Estimated by a model fitted to DFT

Within surrogate r2SCAN+rVV10, LaMg₂ (100) (Fd3̄m) on a NbRu (101) (P4/mmm) substrate is found to have an ideal work of separation of 2.83 J/m².

P4/mmm TiAlN2(001) [rock salt (100)] on I4/mcm Hf2Si(211) was studied in surrogate r2SCAN+rVV10, where its ideal work of separation equals 2.78 J/m².

Within surrogate r2SCAN+rVV10, TiTc (100) (Pm3̄m) on a Cu (100) (Fm3̄m) substrate is found to have an ideal work of separation of 3.49 J/m².

CuGaSe₂ (110) (I4̄2d) on a TlBr (110) (Pm3̄m) substrate was studied in surrogate r2SCAN+rVV10, where its ideal work of separation equals 0.45 J/m².